gallium(010)/Ti-terminated calcium titanate (010) (orthorhombic perovskite type) by ML-r2SCAN+rVV10 (remark: this method failed a lab check) -> ideal work of separation (W_sep) 0.9 J m-2
Pb(001) on Sc2Si2O7(111) (thortveitite structure) by ML-r2SCAN+rVV10 (remark: this method failed a lab check) -> ideal work of separation (W_sep) 0.3 J m-2
titanium nitride (001)/calcium stannate (001) (orthorhombic perovskite type) by ML-r2SCAN+rVV10 (remark: this method failed a lab check) -> ideal work of separation (W_sep) 2.1 J m-2
Cu3Au(111)/gallium phosphate (01−12) (berlinite type) by ML-r2SCAN+rVV10 (remark: this method failed a lab check) -> ideal work of separation (W_sep) 0.8 J m-2
lead(111)/Sr-terminated strontium hafnate (010) (orthorhombic perovskite type) by ML-r2SCAN+rVV10 (remark: this method failed a lab check) -> ideal work of separation (W_sep) 0.5 J m-2
TiN(001) on SrO-ended SrTiO3(001) (cubic perovskite structure) by ML-r2SCAN+rVV10 (remark: this method failed a lab check) -> ideal work of separation (W_sep) 0.8 J m-2
platinum(111)/MoSi-terminated trimolybdenum silicide (001) (A15 type) by ML-r2SCAN+rVV10 (remark: this method failed a lab check) -> ideal work of separation (W_sep) 4.7 J m-2
Ir(111) on LaAlO3(10−14) (rhombohedral perovskite structure) by ML-r2SCAN+rVV10 (remark: this method failed a lab check) -> ideal work of separation (W_sep) 1.4 J m-2
CuPd(110)/molybdenum disilicide (001) (molybdenum disilicide type) by ML-r2SCAN+rVV10 (remark: this method failed a lab check) -> ideal work of separation (W_sep) 3.9 J m-2
lithium(110)/calcium fluoride (111) (fluorite type) by ML-r2SCAN+rVV10 (remark: this method failed a lab check) -> ideal work of separation (W_sep) 0.4 J m-2
thallium(0001)/osmium dioxide (110) (rutile type) by ML-r2SCAN+rVV10 (remark: this method failed a lab check) -> ideal work of separation (W_sep) 1.5 J m-2
iron(110)/potassium chloride (001) (rock salt type) by ML-r2SCAN+rVV10 (remark: this method failed a lab check) -> ideal work of separation (W_sep) 0.4 J m-2